Estimated by a model fitted to DFT

Q: What does ML-predicted HSE06 give for As on C's site next to interstitial N in 4H-SiC in P63mc?
A: The binding energy (positive if they attract) (Fermi level at the valence band's top) is -0.77 eV.

Task: estimate the ML-predicted HSE06 result for Nb on Hf's site next to P on Hf's site in monoclinic HfO2 in P21/c.
Answer: binding energy (positive if they attract) (Nb_Hf(0) + P_Hf(-1) → Nb_Hf–P_Hf(-1)) 0.21 eV

Q: What does surrogate HSE06 give for the complex formed by the lithium interstitial and a silicon self-interstitial (Li_{i}–Si_{i}) in diamond cubic elemental silicon?
A: The binding energy (positive if they attract) (between neutral defects) is 1.2 eV.

Task: estimate the ML-estimated HSE06 result for the complex formed by boron incorporated on the gallium sublattice and titanium incorporated on the gallium sublattice (B_{Ga}–Ti_{Ga}) in wurtzite gallium mononitride in P6_3mc, no. 186.
Answer: binding energy (positive if they attract) (B_Ga(0) + Ti_Ga(+1) → B_Ga–Ti_Ga(+1)) 0.09 eV